Estimates, from a fitted model

# ML-estimated band gap [eV]
silver beryllium indium sulfide AgBe₃InS₅: 2.94
KAg<sub>3</sub>S<sub>2</sub>: 1.29
Rb<sub>2</sub>TaAgSe<sub>4</sub>: 2.26
EuHgSiSe4: 2.16
LiLaS<sub>2</sub>: 3.08
NdErW<sub>2</sub>O<sub>9</sub>: 3.90
La<sub>8</sub>Bi<sub>2</sub>S<sub>15</sub>: 1.66
PbZr<sub>0.9</sub>Ti<sub>0.1</sub>O<sub>3</sub>: 3.69
K4Te7FeGe2: 0.98
Ge<sub>0.25</sub>Si<sub>0.75</sub>BiTe<sub>3</sub>: 0.24
DySc<sub>0.4</sub>Bi<sub>1.6</sub>IO<sub>4</sub>: 2.12
KAgB<sub>2</sub>S<sub>2</sub>O<sub>2</sub>: 3.24
SbSeCl<sub>9</sub>: 2.71
LiBr<sub>0.82</sub>Cl<sub>0.18</sub>: 7.42
CsK0.0084Tl0.8316F3: 3.54
Ca<sub>2</sub>Al<sub>3</sub>Br<sub>13</sub>: 5.64
K<sub>0.06</sub>Rb<sub>0.94</sub>BiSe<sub>2</sub>: 0.95
K4Cu0.96Hg0.04Bi2Cl12: 2.10
NaIn2S3Br: 2.63
Sc<sub>0.4</sub>Ga<sub>0.6</sub>N: 3.65
Rb7Mg2As3O6F14: 6.19
TiCo<sub>2</sub>MoWO<sub>9</sub>: 1.71
Ag<sub>2</sub>Zr<sub>3</sub>O<sub>7</sub> (#11): 3.72
Ga<sub>1.8</sub>Cu<sub>0.4</sub>S<sub>2.6</sub>: 2.58